Predictions of a model fitted to DFT

In0.9375Ga0.0625P0.5Sb0.5/In0.375Al0.625As0.5Sb0.5 heterostructure on InSb(001); ML-HSE06 with spin–orbit coupling (remark: this method failed a lab check); VBO (In0.9375Ga0.0625P0.5Sb0.5 − In0.375Al0.625As0.5Sb0.5) 0.0 eV
Ge0.5625Si0.4375/Ge0.53125Si0.46875 heterostructure on Si(001); ML-HSE06 with spin–orbit coupling (remark: this method failed a lab check); VBO (Si0.4375Ge0.5625 − Si0.46875Ge0.53125) 0.0 eV